Estimated by a model fitted to DFT

## half-Heusler NbFeSb(110)/hexagonal CdS(112̄0) interface
estimated r²SCAN+rVV10 results
work of separation: 1.48 J/m²

## trigonal Ni₂In₃(0001)/WC-type MoP(101̄0) interface
estimated r²SCAN+rVV10 results
work of separation: 1.78 J/m²

## cubic MgPd(110)/hexagonal WC(112̄0) interface
estimated r²SCAN+rVV10 results
work of separation: 2.91 J/m²

## β-TeO₃(0001)/λ-LaBO₃(100) interface
estimated r²SCAN+rVV10 results
work of separation: 1.34 J/m²

## tetragonal ZnGeAs₂(101)/cubic AlAs(110) interface
estimated r²SCAN+rVV10 results
work of separation: 0.91 J/m²

## kagome CoSn(202̄1)/fcc Rh(110) interface
estimated r²SCAN+rVV10 results
work of separation: 3.54 J/m²

## cubic ScSb(100)/α-GaGeTe(0001) interface
estimated r²SCAN+rVV10 results
remark: this method failed a lab check: work of separation
work of separation: 0.23 J/m²

## L10 MnPt(110)/tetragonal Hf₂Si(211) interface
estimated r²SCAN+rVV10 results
work of separation: 4.09 J/m²